Estimates, from a fitted model

For each compound: ML-estimated band gap E_g [eV]; ML-estimated melting point [K]; ML-estimated room-temperature thermal conductivity [W/(m K)]; ML-estimated formation enthalpy [eV/atom]
Ba0.01Eu0.99HgGeSe4 = 2.03, 1100, 0.73, -0.93
Pb(CP)2 = 1.51, 890, 6.8, 0.31
Zn0.95Cs0.05F2 = 7.85, 1200, 4.82, -2.68
Y3In3PbO10 = 3.70, 1900, 2.08, -2.70
KSbO2 = 2.88, 940, 2.01, -1.68
AlBi25O39 = 3.07, 1200, 1.09, -1.33
Bi0.85Zn0.15TeIr [P21/c] = 0.26, 1500, 2.72, -0.31
Ge(ZnSe2)2 = 2.11, 1200, 2.66, -0.64
Mn0.31Cu0.69O = 1.11, 1400, 4.80, -1.18
Hf0.08C0.92Cl4 = 4.64, 270, 1.37, -0.50
KTaTe2O7 = 4.03, 1300, 1.42, -1.94
KLiCdS2 = 2.92, 1200, 2.10, -1.21
Y(AgTe)3 = 0.63, 1200, 0.472, -0.64
SiSe2S6 = 2.43, 480, 1.96, -0.26
ScOCl = 5.73, 1800, 8.3, -3.34
Cu4VO4 = 1.58, 1300, 1.44, -1.21